In place of calculations or measurements, all entries below give a machine-learned model's estimate of what the named method would yield. Some random noise has been added.

With exchange and correlation described by ML-r2SCAN, the segregation energy (negative when the best interface site is more stable than a site inside the semiconductor) for C occupying one Ge site at the Ge(001) face beneath a layer of La (remark: an idealized interface) is -2.2 eV.
Using ML-r2SCAN, we find that the dopant segregation energy for the W interstitial at the boundary between Si(001) and a film of TiIr (remark: an idealized interface) is -2.7 eV.
In the case of Pd at an interstitial site in the interfacial region of HfSi (FeB type)/SiGe(001) (remark: an idealized interface), the interfacial segregation energy (energy at the preferred interface site, taking the semiconductor interior as zero) from ML-r2SCAN is -1.9 eV.
The segregation energy (best interface site versus semiconductor bulk, negative values favour pile-up) that ML-r2SCAN assigns to an extra S atom between lattice sites at the interface of Mo on SiGe(110) (remark: an idealized interface) is -3.4 eV.
For the segregation energy (minimum dopant energy over interface sites minus its energy within the semiconductor) for an interstitial Pd atom at the interface between NiSi and SiGe(001) (remark: an idealized interface), the ML-r2SCAN value is -1.3 eV.
The ML-r2SCAN data give the interfacial dopant segregation energy for a substitutional C atom placed at the C49-TiSi2-on-Ge(110) interface (remark: an idealized interface) as -1.4 eV.
Our ML-r2SCAN estimate of the segregation energy (energy change on moving the dopant from inside the semiconductor to its most stable interface site) for interstitial Zn at the amorphous Hf0.7Al0.3O1.59N0.18/SiGe(001) interface (remark: an idealized interface; a learned potential made the glass) is -2.39 eV.
System: Ag at an interstitial site at the Ir2Si/Si(110) interface (remark: an idealized interface); functional: ML-r2SCAN; segregation energy: -2.11 eV.
The bulk-to-interface transfer energy (dopant energy at the best interface site minus that in the semiconductor) for a single Ni interstitial at the interface of HfRh on Si(111) (remark: an idealized interface), according to ML-r2SCAN, is -1.3 eV.
At the ML-r2SCAN level, the interfacial segregation energy for an extra Ag atom between lattice sites at the interface that Si(001) forms with amorphous SiO2 (remark: an idealized interface; a learned potential made the glass) is -0.8 eV.
ML-r2SCAN | the ScAl3 (Cu3Au type)/Si(110) interface with In on the Si sublattice (remark: an idealized interface) | segregation energy per dopant atom | -1.42 eV
ML-r2SCAN predicts the dopant segregation energy for one B atom in an interstitial position at the interface of Ge(110) with an overlayer of VSi2 (remark: an idealized interface) to be -2.9 eV.
The best-site segregation energy obtained with ML-r2SCAN for interstitial B at the plane of contact between Hf5Ga3 and Si(001) (remark: an idealized interface) is -3.07 eV.
For Te at a site normally held by Si at the Ca (fcc)/Si(001) interface (remark: an idealized interface), the segregation energy (best interface site versus semiconductor bulk, negative values favour pile-up) at the ML-r2SCAN level of theory is about -4.3 eV.
